{"compound": "Ca2 O12 Si3 Zn4", "space_group": "Pnma, orthorhombic", "system": "one calcium and one silicon atom with their lattice sites swapped, charge: 0", "method": "ML-DFT-r2SCAN", "formation energy of a pair of neighbouring anti-site defects [eV]": 4.3}
{"compound": "InGaAs (In fraction 0.4375)/ZnTe heterostructure, (001) orientation, at the in-plane lattice constant of AlAs0.875Sb0.125", "method": "ML-HSE06 + SOC", "remark": "this method failed a lab check", "hole barrier from In0.4375Ga0.5625As into ZnTe [eV]": -0.2}
{"compound": "As1 B2 Na2 S11 Sc5", "space_group": "Pnma, orthorhombic", "method": "ML-DFT-r2SCAN", "remark": "without LO-TO splitting", "ω_max(Γ) [1/cm]": 860}
{"compound": "TiN (001) on a LaAlO3 (10−10) substrate", "method": "ML-r2SCAN+rVV10", "remark": "this method failed a lab check", "interfacial work of separation [J/m²]": 1.0}
{"compound": "Ba11 O24 Pt2 Sn4 Sr1", "space_group": "Pmmn, orthorhombic", "method": "ML-DFT-r2SCAN", "predicted bandgap [eV]": 2.5}
{"compound": "amorphous As59Ge8Se28Si5", "method": "an ML model of a learned potential", "volumetric mass density [g/cm³]": 4.3}
{"compound": "Ba2TiO4 (001) on a PbTe (100) substrate, coincidence cell 2", "method": "ML-r2SCAN+rVV10", "remark": "this method failed a lab check", "interfacial work of separation [J/m²]": 0.5}
{"compound": "V2AlC/AlN (0001) stack", "method": "ML-r2SCAN with HSE06 band edges", "remark": "this method failed a lab check", "n-type Schottky barrier height [eV]": 2.6}
{"compound": "Nb1 Pt2 (11-21)", "space_group": "P-62m, hexagonal", "method": "ML-RPBE", "O adsorption energy (RPBE) [eV]": -1.0}
{"compound": "strontium in titanium at 650 K", "method": "ML-DFT-r2SCAN", "grain boundary segregation free energy [eV]": -0.5}
{"compound": "largely disordered CuNb/a-HfO2 interface, with 2 interfacial O atoms per nm²", "method": "ML-DFT-r2SCAN", "remark": "a learned potential made the glass", "unrelaxed W_ad [J/m²]": 3.3}
{"compound": "B3 Co3 Cr8 Mg1", "space_group": "Imm2, orthorhombic", "method": "ML-DFT-r2SCAN", "plasma energy [eV]": 1.5}
{"compound": "Mg2GaSbN4", "space_group": "Pmn21", "system": "O on N's site", "method": "ML-DFT-HSE06", "remark": "further charges may be stable", "(+1/0) CTL above the VBM [eV]": 2.6}
{"compound": "Ag2PdF5", "space_group": "Immm", "system": "interstitial F", "method": "ML-DFT-HSE06", "remark": "further charges may be stable", "(+1/0) CTL above the VBM [eV]": 0.3}
{"compound": "V15WP64", "space_group": "C2", "method": "ML-DFT-r2SCAN", "bulk modulus K [GPa]": 91}
{"compound": "Au5 Co1 Cu5 N4 Zn5", "space_group": "Fmm2, orthorhombic", "method": "ML-DFT-r2SCAN", "bulk modulus K [GPa]": 138}
{"compound": "xenotime-type holmium orthoarsenate", "system": "point defect Mn_{i}, defect formation energy minimized over growth conditions", "method": "ML-r2SCAN with HSE06 band edges", "remark": "further charges may be stable", "formation energy ΔE_f with the Fermi level at the center of the bandgap [eV]": 2.0}
{"compound": "Cu2 O3 V1", "space_group": "Pnma, orthorhombic", "method": "ML-r2SCAN+U and HSE06", "electronic contribution to the dielectric constant": 6.7}
{"compound": "Ta3Ir on amorphous HfO2", "method": "ML-DFT-r2SCAN", "remark": "a learned potential made the glass", "unrelaxed W_ad [J/m²]": 3.4}
{"compound": "ML BiOI/Cr (110)", "method": "ML-r2SCAN+rVV10 with HSE06 band edges", "remark": "this method failed a lab check", "n-type Schottky barrier height [eV]": -0.6}
{"compound": "Ti3Sn12WC9O39", "space_group": "I-42d", "method": "ML-DFT-r2SCAN", "modulus of elasticity in shear [GPa]": 19}
{"compound": "amorphous Hf0.74Lu0.17B0.09O1.87", "method": "ML-r2SCAN+rVV10", "remark": "a learned potential made the glass", "Young's modulus [GPa]": 138}
{"compound": "Nb", "space_group": "Im-3m", "system": "dilute Si solute", "method": "ML-DFT-r2SCAN", "solution energy relative to the elemental solute [eV]": -1.1}
{"compound": "amorphous Ti0.36Si0.33Sc0.26Al0.05O1.845", "method": "an ML model of a learned potential", "volumetric mass density [g/cm³]": 3.3}